Output of a DFT surrogate for known or invented materials.

We ran ML-r2SCAN+rVV10 on bilayer ThTe$_2$ (remark: this method failed a lab check) and found that its work of separation is 0.26 J/m².
When ZrO$_2$ covered by crystalline Mo$_3$Ti is calculated with ML-r2SCAN (remark: a learned potential made the glass), the unrelaxed work of separation is 3.2 J/m².
When the (10-10) surface of MgCd2As2 in P-3m1 is calculated with an ML model of the study of adsorption in HSE06 (starting from r2SCAN's structures), the adsorption energy of CO by HSE06 is -0.2 eV.
We ran ML-HSE06+SOC on the interface of GaSb with InP$_{0.75}$As$_{0.25}$, coherently strained to (001)-oriented Si$_{0.4375}$Ge$_{0.5625}$ (remark: this method failed a lab check) and found that its hole barrier from the first layer into the second is 1.2 eV.